At the ML-r2SCAN level, Mn6Ti5Pt in Immm shows a plasma frequency of 3.70 eV.

At the ML-r2SCAN level, Pd4MgLa2B3 in P-4m2, no. 115 shows a plasma frequency of 3.84 eV.

According to ML-r2SCAN, AgTa3Si in P4bm, no. 100 has a plasma frequency of 3.43 eV.

According to ML-r2SCAN, CuRu2PdMg4 in P2/m, no. 10 has a plasma frequency of 4.18 eV.